# Approximate values from a learned model for known or invented materials

crystal; space group; functional; result
Sc2WIn; P4/mmm; ML-r2SCAN; elastic modulus c12 74 GPa
La4AgGa2; R-3m; ML-r2SCAN; electronic density of states at the Fermi level N(E_F) 0.96 per eV per atom
hexagonal Mn₄Ga₂Sn₂Se₉; No. 187; ML-r2SCAN+rVV10; magnetisation μ_0M 0.004 T
tetragonal Co₄Au₃; No. 139; ML-r2SCAN; imaginary part of the dielectric constant due to interband transitions at 5 eV 5.05
SrPd8In4; I4/mmm; ML-r2SCAN; plasmonic figure of merit −ε′/ε″ at 633 nm 0.46
monoclinic NiH₃IO₆·6H₂O; No. 7; ML-r2SCAN; intensity of the strongest IR band 6247 km/mol
rhombohedral La₈PSe₄S₃; No. 166; ML-r2SCAN+rVV10; imaginary part of the dielectric constant due to interband transitions at 0.5 eV 61
Y12In5Co4Ni9; I-4; ML-r2SCAN; ω_p,max 1.96 eV